Approximate values from a learned model for materials that may not exist (not first-principles results).

With ML-r²SCAN+rVV10 with HSE06 band edges, we obtain for a rhombohedral HgIn(10-14) contact to monoclinic Ga2O3(100) (remark: this method failed a lab check) an E_c − E_F at the interface of 0.16 eV.